These calculated values have been blurred a little, so none is exact

formula	symmetry	system	method	remark	result
Hf0.5Zr0.5O2 in hafnia's polar orthorhombic form, with Hf and Zr in alternate (001) planes	-	nearest-neighbor pair of a vacant oxygen site and a W_Hf substitution	approximate HSE06	some electrons of W_Hf–v_O(-4) may be the host's own; some electrons of W_Hf(-3) may be the host's own	complex binding energy, W_Hf(-3) + v_O(-1) → W_Hf–v_O(-4) 1.67 eV
monoclinic HfO2	-	nearest-neighbour pair of Ta substituting for Hf and the Y_Hf substitutional defect	approximate HSE06	-	charge transition level (+1/0) below the conduction band minimum 4.94 eV
ZrSiO4	I41/amd	diffusing Cu interstitials, q = +1, zircon-type	approximate HSE06	-	hopping barrier for long-range diffusion (along [0 0 1]) 0.52 eV
SiC	F-43m	Ga hopping via vacancies, 3C, on Si's site, paired with a vacancy of Si, charge -2, unpaired electrons: 3	approximate r2SCAN	The lowest form has the vacancy as far from the guest as the definition allows, so they may repel, and be kept together only by the definition; If the spin changes on the way, to 1 unpaired electrons, the barrier in r2SCAN could be as low as 3.69 eV; If the spin changes on the way, to 1 unpaired electrons, the barrier in HSE06 could be as low as 3.60 eV	rate-limiting migration barrier (in all three dimensions) 3.83 eV